Neural-network predictions for real and hypothetical materials (not first-principles results):

With an ML model of a dielectric-dependent hybrid + SOC, we obtain for the junction between PbTiO3 and Ba0.5Sr0.5HfO3, coherently strained to (001)-oriented BaSnO3 (remark: this method failed a lab check) a hole barrier from the first layer into the second of 1.40 eV.
With an ML model of a dielectric-dependent hybrid + SOC, we obtain for β-Al0.75In0.25GaO3/β-Al1.25In0.5Ga0.25O3 on β-Al0.5Ga1.5O3(001) (remark: this method failed a lab check) a hole barrier from the first layer into the second of 0.03 eV.
Calculations on the junction between BaSn0.75Ti0.25O3 and CaSnO3, coherently strained to (001)-oriented SrHf0.75Ti0.25O3 with an ML model of a dielectric-dependent hybrid + SOC (remark: this method failed a lab check) yield a hole barrier from the first layer into the second of 0.34 eV.
Calculations on the junction between CaTi0.5Ge0.5O3 and BiAl0.25Sc0.75O3, coherently strained to (001)-oriented Ca0.5Pb0.5Sn0.5Ti0.5O3 with an ML model of a dielectric-dependent hybrid + SOC (remark: this method failed a lab check) yield a hole barrier from the first layer into the second of -1.17 eV.
With an ML model of a dielectric-dependent hybrid + SOC, we obtain for the junction between β-In0.5Ga1.5O3 and β-Al0.5In0.5GaO3, coherently strained to (−201)-oriented β-Ga2O3 (remark: this method failed a lab check) a hole barrier from the first layer into the second of -0.08 eV.
Calculations on BaZrO3/Ca0.5Pb0.5Hf0.5Ti0.5O3 on KNbO3(001) with an ML model of a dielectric-dependent hybrid + SOC (remark: this method failed a lab check) yield a hole barrier from the first layer into the second of -1.57 eV.
Calculations on the junction between KTaO3 and PbSnO3, coherently strained to (001)-oriented GdScO3 with an ML model of a dielectric-dependent hybrid + SOC (remark: this method failed a lab check) yield a hole barrier from the first layer into the second of -0.62 eV.
With an ML model of a dielectric-dependent hybrid + SOC, we obtain for the junction between Sr0.5Pb0.5Sn0.5Ti0.5O3 and KNbO3, coherently strained to (001)-oriented LSAT (remark: this method failed a lab check) a hole barrier from the first layer into the second of 0.97 eV.